Estimated by a model fitted to DFT

Ti(0001) on Sn-ended CaSnO3(010) (orthorhombic perovskite structure) / ML-estimated r²SCAN+rVV10 (remark: this method failed a lab check: a work of adhesion's change between two substrates) / work of separation 5.39 J/m²
R-3m BaGeF6(10-10) on P42/nmc ZrO2(001) / ML-estimated r²SCAN+rVV10 / work of separation 0.43 J/m²
potassium magnesium fluoride (110) covered by strontium (111) / ML-estimated r²SCAN+rVV10 (remark: this method failed a lab check: a work of adhesion's change between two substrates) / work of separation 0.54 J/m²
film of trirutile zinc antimonate (100) on tetragonal tin(IV) fluoride (001) / ML-estimated r²SCAN+rVV10 / work of separation 0.22 J/m²